Estimated by a model fitted to DFT

Task: estimate the ML-r2SCAN+rVV10 result for L12 VRh3(110)/hexagonal NiSb(10-10).
Answer: work of separation 4 J m⁻²